Formula & Theory & Remark & Result \\
\hline
β-Al$_x$In$_{1-x}$GaO$_3$ (x = 0.5)/β-AlIn$_x$Ga$_{1-x}$O$_3$ (x = 0.5) heterostructure, coherently strained to (−201)-oriented β-Al$_{0.75}$Ga$_{1.25}$O$_3$ & an ML model of a dielectric-dependent hybrid+SOC & this method failed a lab check & hole barrier from the first layer into the second 0.2 eV \\
SiO$_2$ covered by W$_3$Ru & ML-r2SCAN & a learned potential made the glass; this method failed a lab check & effective work function 4.2 eV \\